Estimates, from a fitted model

# ML-estimated band gap [eV]; ML-estimated Debye temperature [kelvins]; ML-estimated volume modulus [gigapascals]; ML-estimated enthalpy of formation from the elements [eV/atom]
BaGaO5PrPt, 2.52, 371, 145, -2.52
Sb0.8As1.2O5, 3.81, 394, 56, -1.46
Hg0.5Ba1.5CdTe3, 1.42, 158, 31.6, -1.19
Br9Er2Rb3, 4.99, 134, 15.0, -2.15
CoAg2SnTe4 (I-42m), 0.59, 160, 39.4, -0.14
Fe1.02Te0.5Se0.5, 0.66, 194, 33.9, -0.24
AsBa2S5Sb, 1.95, 216, 30.3, -1.24
Na2In2GeSe0.06S5.94, 3.14, 211, 24.3, -0.90
KLaS4Sn, 2.73, 204, 24.7, -1.48
Ba8Br6O11P4, 4.86, 223, 39.6, -2.83
Ag2GeO4Sr, 2.13, 252, 84, -1.64
CeRbS4, 2.09, 228, 33.1, -1.54
GaSb0.93P0.07, 0.73, 278, 59, -0.23
KTe2Y, 2.44, 200, 29.7, -1.61
Cs2TiAg2Se4, 2.02, 162, 22.2, -1.02
Cs2I6KYb, 2.38, 104, 12.1, -1.72
K3Ta2FS11, 2.23, 196, 18.8, -1.08
orthorhombic BaDy1.9Yb0.1O4 (#62), 4.89, 366, 121, -3.67
SrZn0.9Mn0.1SO, 2.89, 311, 72, -2.12
N5ScSi3, 4.52, 872, 194, -1.48
Ir3O6Sc, 1.92, 384, 240, -1.51
HfZr0.1Si0.9O4, 7.21, 596, 245, -3.59
Al2F6OSr, 9.43, 488, 87, -3.92
TaN0.8P0.2O, 1.78, 456, 274, -2.05